Rough figures, taken from calculations and perturbed at random

Q: What does approximate hybrid DFT (HSE06) give for a Si substitutional on Al neighboring a vacant Al site (Si_Al–Va_Al) in theta-Al2O3 (remark: the host may rearrange around Si_Al–v_Al(-1))?
A: The binding energy of the complex (Si_Al (q = +1) + Va_Al (q = -2) ⇌ (Si_Al-Va_Al) (q = -1), > 0 is attractive) is 1.03 eV.

Q: What does approximate hybrid DFT (HSE06) give for a Mg substitutional on Zr neighboring an Y substitutional on Zr (Mg_Zr–Y_Zr) in monoclinic ZrO2 in P21/c, #14 (remark: the host may rearrange around Mg_Zr–Y_Zr(+1); the host may rearrange around Mg_Zr(+1))?
A: The binding energy of the complex (Mg_Zr (q = +1) + Y_Zr (q = 0) ⇌ (Mg_Zr-Y_Zr) (q = +1), > 0 is attractive) is 0.81 eV.

Q: What does approximate hybrid DFT (HSE06) give for a Ge substitutional on Al neighboring an O substitutional on N (Ge_Al–O_N) in wurtzite AlN in P63mc, #186?
A: The binding energy of the complex (E_F at the CBM, > 0 is attractive) is 1.81 eV.

Q: What does approximate hybrid DFT (HSE06) give for a vacancy of C next to a vacancy of Si in 3C-SiC in F-43m (remark: v_Si can rearrange into a lower defect)?
A: The binding energy of the complex (Va_C (q = 0) + Va_Si (q = -1) ⇌ (Va_C-Va_Si) (q = -1), > 0 is attractive) is 3.64 eV.

Q: What does approximate hybrid DFT (HSE06) give for N on O's site next to interstitial Li in monoclinic HfO2 in P21/c?
A: The binding energy of the complex (N_O (q = +1) + Li_i (q = +1) ⇌ (N_O-Li_i) (q = +2), > 0 is attractive) is -0.19 eV.

Q: What does approximate hybrid DFT (HSE06) give for a Mo substitutional on In neighboring a H interstitial (Mo_In–H_i) in bixbyite In2O3?
A: The binding energy of the complex (Mo_In (q = +2) + H_i (q = +1) ⇌ (Mo_In-H_i) (q = +3), > 0 is attractive) is -0.46 eV.

Task: estimate the approximate hybrid DFT (HSE06) result for Se on Si's site next to interstitial F in diamond cubic Si in Fd-3m.
Answer: binding energy of the complex (E_F at the VBM, > 0 is attractive) -0.1 eV

Task: estimate the approximate hybrid DFT (HSE06) result for an In substitutional on Ga neighboring a vacant N site (In_Ga–Va_N) in wurtzite GaN in P63mc, #186.
Answer: binding energy of the complex (E_F at the VBM, > 0 is attractive) -0.4 eV

Task: estimate the approximate hybrid DFT (HSE06) result for Ga on Si's site next to Sn on Si's site in alpha-quartz SiO2 in P3221 (remark: some electrons of Ga_Si–Sn_Si(-2) may be the host's own).
Answer: binding energy of the complex (E_F at the CBM, > 0 is attractive) -0.95 eV

Task: estimate the approximate hybrid DFT (HSE06) result for a Hf substitutional on La neighboring a Si substitutional on La (Hf_La–Si_La) in hexagonal La2O3 in P-3m1, #164 (remark: the host may rearrange around Hf_La–Si_La(+5)).
Answer: binding energy of the complex (Hf_La (q = +1) + Si_La (q = +1) + 3 h⁺ ⇌ (Hf_La-Si_La) (q = +5), > 0 is attractive) 1.01 eV

Task: estimate the approximate hybrid DFT (HSE06) result for a Sn-vacancy complex (Sn_C–Va_C) in cubic diamond (C).
Answer: binding energy of the complex (neutral defects, > 0 is attractive) 9.89 eV

Q: What does approximate hybrid DFT (HSE06) give for an Al substitutional on Zn neighboring a Sn substitutional on Ga (Al_Zn–Sn_Ga) in monoclinic InGaZnO4 in P2/m, #10 (ordered alloy phase)?
A: The binding energy of the complex (E_F at the VBM, > 0 is attractive) is -0.52 eV.

Q: What does approximate hybrid DFT (HSE06) give for an Al substitutional on Zr neighboring an Y substitutional on Zr (Al_Zr–Y_Zr) in monoclinic HfZrO4 in Pc, #7 (ordered alloy phase)?
A: The binding energy of the complex (Al_Zr (q = 0) + Y_Zr (q = 0) ⇌ (Al_Zr-Y_Zr) (q = 0), > 0 is attractive) is 0.84 eV.

Task: estimate the approximate hybrid DFT (HSE06) result for a Zn substitutional on Ga neighboring a vacant As site (Zn_Ga–Va_As) in zinc-blende GaAs (remark: v_As can rearrange into a lower defect).
Answer: binding energy of the complex (Zn_Ga (q = -1) + Va_As (q = +1) ⇌ (Zn_Ga-Va_As) (q = 0), > 0 is attractive) 0.76 eV